Estimates for ideal, clean interfaces

compound, functional, remark, work of separation [J/m²]
film of P6₃/mmc Mo₂GaC (0001) on P-43n Ag₃PO₄ (110), ML-predicted r2SCAN+rVV10, this method failed a lab check: work of separation, 2.87
film of Cmcm InI (010) on P-31m CdAs₂O₆ (10-10), ML-predicted r2SCAN+rVV10, -, 0.75
film of R-3m Y₂C (0001) on P-3m1 ZrS₂ (0001), ML-predicted r2SCAN+rVV10, this method failed a lab check: work of separation, 3.05
film of P6₃/mcm Zr₅Si₃ (0001) on Cmcm HfTe₅ (010), ML-predicted r2SCAN+rVV10, -, 1.89
film of Cmcm YSi (001) on P4/mmm CuAu (001), ML-predicted r2SCAN+rVV10, -, 2.92
film of P4/mbm Ta₃B₂ (110) on I4₁/amd Sn (101), ML-predicted r2SCAN+rVV10, -, 3.36
film of Fm-3m Cu (111) on Pm-3m NdHg (100), ML-predicted r2SCAN+rVV10, -, 2.47
CuZn(110) on ZnO(11−20) (wurtzite structure), ML-predicted r2SCAN+rVV10, this method failed a lab check: a work of adhesion's change between two substrates, 1.26
film of Pm-3m YZn (100) on Pmc2₁ ScAlN₂ (100) [wurtzite (11-20)], ML-predicted r2SCAN+rVV10, this method failed a lab check: work of separation, 2.3
Pt₃Sn (111)/MoB₂ (01−12), ML-predicted r2SCAN+rVV10, "this method has passed no lab check, and failed one on pairs that react", 3.44
Fm-3m Mg2Ge(111) on Cmcm La3TaO7(110), ML-predicted r2SCAN+rVV10, -, 1.21
film of P-3m1 Ti₂O (0001) on P6₃/mmc MgMoN₂ (10-10), ML-predicted r2SCAN+rVV10, this method failed a lab check: work of separation, 2.82